Estimated by a model fitted to DFT

We ran ML-predicted HSE06 on a single Ga atom replacing Ge paired with a single Zn atom replacing Ge at nearest-neighbour distance in diamond-cubic Ge (space group Fd-3m) and found that its binding energy for E_F pinned at mid-gap is -0.75 eV. We ran ML-HSE06 on an As_P substitution paired with strontium at an indium site in zinc-blende InP and found that its binding energy evaluated at the conduction band's bottom is -0.03 eV. We ran estimated HSE06 on the As_Ga substitutional defect as a nearest neighbour of a vacancy left by a missing Ga atom in β-Ga2O3 (space group C2/m) and found that its binding energy of the complex formed via As_Ga(+2) + v_Ga(-3) → As_Ga–v_Ga(-1) is 2.74 eV. We ran ML-HSE06 on a complex of Ca on the Zr site and substitutional Hf on the Zr sublattice in monoclinic ZrO2 (space group P21/c) (remark: shallow levels aren't counted) and found that its transition level above valence band (0/-2) is 1.26 eV. We ran ML-HSE06 on Hf on the La sublattice paired with interstitial Cr at nearest-neighbour distance in rhombohedral LaAlO3 (space group R-3c) and found that its binding energy associated with Hf_La(0) + Cr_i(-1) → Hf_La–Cr_i(-1) is 0.92 eV. We ran surrogate HSE06 on the Be_Si-P_Si pair in β-Si3N4 (remark: shallow levels aren't counted) and found that its ε(+1/0) − E_V is 0.06 eV. When substitutional Mo on the Sc site and one Fe atom in place of a host Sc atom side by side in bixbyite Sc2O3 is calculated with ML-HSE06, the binding energy (positive if they attract) (Fermi level at mid-gap) is 0.22 eV. We ran estimated HSE06 on a single Co interstitial in the first coordination shell of one Ti atom in place of a host Hf atom in monoclinic HfO2 (space group P21/c) and found that its charge-conserving binding energy for Ti_Hf(-1) + Co_i(-1) → Ti_Hf–Co_i(-2) is 0.42 eV. When mobile interstitial In with charge +1 in ZnO (space group P63mc) (wurtzite) is calculated with ML-predicted r2SCAN, the kinetic barrier to long-range diffusion is 0.74 eV. We ran ML-predicted HSE06 on the Fe-on-Al substitution with Be at a site normally held by Al as its nearest neighbour in wurtzite AlN (space group P63mc) (remark: shallow levels aren't counted) and found that its position of the +1/0 level above the VBM is 0.27 eV. When C migration by the vacancy mechanism in ZnTe (space group F-43m) (zinc-blende, on Te's site, paired with a vacancy of Te, charge -2) is calculated with ML-estimated HSE06, the kinetic barrier to long-range diffusion is 2.24 eV. We ran ML-predicted r2SCAN on vacancy-mediated Na_C (V_C partner) in the +1 charge state in SiC (space group P63mc) (4H) and found that its diffusion barrier is 4.66 eV. When boron in place of one silicon atom paired with iron at a silicon site in alpha-quartz SiO2 (space group P3221) is calculated with ML-predicted HSE06, the binding energy (positive if they attract) (B_Si(-1) + Fe_Si(0) → B_Si–Fe_Si(-1)) is 0.66 eV. We ran estimated HSE06 on the Mn_Ti-V_Ti pair in rutile TiO2 and found that its binding energy (positive if they attract) (between neutral defects) is 0.23 eV. When a complex of an extra Co atom between lattice sites and one C atom in place of a host Ga atom at nearest-neighbour separation in wurtzite GaN is calculated with surrogate HSE06, the complex binding energy with E_F at mid-gap is 0.74 eV. We ran ML-HSE06 on the Mg_Al-Si_O pair in theta-Al2O3 (remark: shallow levels aren't counted) and found that its 0/-1 level, VBM-referenced is 3.37 eV. We ran surrogate HSE06 on the C-on-Hf substitution adjacent to one Sr atom in place of a host Hf atom in HfZrO4 (space group Pc) (an ordered alloy) (remark: shallow levels aren't counted) and found that its CBM-referenced depth of ε(-2/-4) is 0.85 eV. When the Al_La-Mg_La complex in hexagonal La2O3 (space group P-3m1) is calculated with ML-predicted HSE06, the stabilization energy of the pair in Al_La(0) + Mg_La(-1) → Al_La–Mg_La(-1) is 0.18 eV. We ran estimated r2SCAN on F_Co bound to a nearest-neighbour Co vacancy in CoSi2 (space group Fm-3m) (fluorite-type) and found that its activation energy for migration is 2.97 eV. We ran ML-estimated HSE06 on a complex of substitutional In on the Ga sublattice and substitutional Sn on the Ga sublattice in zinc-blende GaAs (space group F-43m) and found that its binding energy (positive if they attract) (between neutral defects) is -0.02 eV. We ran estimated HSE06 on the first-neighbour pair formed by a single K atom replacing Sn and a single Si atom replacing Sn in rutile SnO2 and found that its Fermi-level-dependent binding energy at the conduction band's bottom is 0.71 eV. We ran estimated HSE06 on Ca substituting for In next to F occupying one O site in bixbyite In2O3 and found that its binding energy associated with Ca_In(0) + F_O(+1) → Ca_In–F_O(+1) is 0.45 eV. We ran estimated HSE06 on interstitial Mn and Ni at an interstitial site on neighbouring sites in c-Si and found that its Fermi-level-dependent binding energy at the valence band's top is 0.22 eV. We ran ML-estimated HSE06 on the S_C substitutional defect directly beside one Mn atom in an interstitial position in diamond and found that its binding energy of the complex formed via S_C(0) + Mn_i(0) → S_C–Mn_i(0) is 3.07 eV.